{"compound": "amorphous Si92Mg8 oxynitride with 48% N", "method": "ML-r2SCAN+rVV10", "remark": "a learned potential made the glass", "modulus of elasticity [GPa]": 157}
{"compound": "amorphous 62.8SiO2·30.9TiO2·6.4B2O3", "method": "ML-r2SCAN+rVV10", "remark": "a learned potential made the glass", "modulus of elasticity [GPa]": 59}